ML estimates for materials that may not exist (not calculations).

formula  space group  theory  lead of parallel spins over the best other order [meV per magnetic atom]
Lu17MnV6O36  P1  ML-r²SCAN  -2